YAl15Ni4Pd (space group P3m1); ML-r²SCAN; bulk modulus B_0 117 GPa
a-Zr0.9Be0.1O1.45 in contact with GaN; ML-r2SCAN with hybrid band edges (remark: a learned potential made the glass; this method failed a lab check); ΔE_c (insulator relative to the semiconductor) 1.22 eV
ordered In0.5Al0.5N (space group Pna21), C in an interstitial position (C_i); an ML model of the study of a defect (r2SCAN, against HSE06's band edges) (remark: further charges may be stable); formation energy of the defect with the Fermi level at mid-gap, under growth conditions that favour it 4.07 eV
MnLiGe (space group F-43m); ML-r²SCAN; shear modulus of elasticity 31.3 GPa
amorphous 60TiO2·25ZrO2·15HfO2; ML-r2SCAN+rVV10 (remark: a learned potential made the glass); formation energy E_f -3.47 eV per atom
amorphous B27C58N15 (2.727 g/cc); ML-r2SCAN+rVV10 (remark: a learned potential made the glass); Young's modulus 400 GPa
IrGe (011) (Pnma)/CaZnF4 (001) (I41/a); ML-r2SCAN+rVV10 (remark: this method failed a lab check); work of separation W_sep 0.45 J/m^2
YTe/CdS (000-1) stack; ML-r²SCAN; energy per unit interface area -1.51 J/m^2
La2Pd2O5 (100) (P42/m) covered by Sr (10-10) (P63/mmc); ML-r2SCAN+rVV10 with HSE06 band edges (remark: this method failed a lab check); barrier height Φ_Bn 0.57 eV
two-layer Sb3Te4; ML-r2SCAN+rVV10 (remark: this method failed a lab check); ideal work of separation 0.353 J/m^2
WZnLuNaO6(10-1) surface (space group P21); ML-r²SCAN; sulfur adsorption energy calculated with the r²SCAN functional 0.26 eV
YPt3/CdTe (110) stack; ML-r²SCAN; energy per unit interface area 0.46 J/m^2
amorphous Bi65Nb35 oxide; ML-r2SCAN+rVV10 (remark: a learned potential made the glass); density (d) 7.19 g/cm³
a-Sn0.8Ta0.2O2.1 in contact with WSe2 monolayer; ML-r2SCAN with hybrid band edges (remark: a learned potential made the glass; this method failed a lab check); ΔE_c (insulator relative to the semiconductor) -1.43 eV
Ga2PdMg3Sc3 (space group P-62m), neutral Ga-site vacancy (V_Ga), Ga-rich; ML-r²SCAN; E_f 2.13 eV
amorphous 54PbO·30SiO2·16TeO2; ML-r2SCAN+rVV10 (remark: a learned potential made the glass); formation energy E_f -1.88 eV per atom